crystal	space group	functional	remark	result
Ag₁₂GaHf₃	P4/mmm	ML-DFT-r2SCAN	-	bare plasma frequency ωpl 4.28 eV
Bi(0001) deposited on LaScO₃(001)	-	ML-r²SCAN+rVV10 with HSE06 band edges	-	Schottky barrier Φn 3.11 eV
ScO(OPb)	P6₃/mmc	ML-r²SCAN+U	-	estimated VBM–CBM gap 0.00 eV
cubic ZrRh₃(100)/cubic LaPt₂(111) junction, coincidence cell 2	-	ML-r²SCAN+rVV10	this method failed a lab check	interface separation energy 4.00 J m-2